{"compound": "β-Ga2O3/β-Ga0.75Al1.25O3, strained to β-AlGaO3 (010)", "method": "an ML model of a dielectric-dependent hybrid+SOC", "remark": "this method failed a lab check", "conduction band offset ΔEc (positive if lower in β-Ga2O3) [eV]": 1.38}
{"compound": "Li8Ga", "space_group": "I4/mmm", "method": "ML-r2SCAN", "B0 [GPa]": 18.1}